Surrogate-model predictions

W(110) on VC(110) (rock salt structure) by surrogate r2SCAN+rVV10 (remark: this method has passed no lab check, and failed one on pairs that react) -> work of separation 5.71 J/m²